These calculated values have been blurred a little, so none is exact

## silicon, Ge on Si's site next to interstitial Co
approximate HSE06 results
remark: at or just beyond a band edge in HSE06
E_C − ε(+1/0): 0.34 eV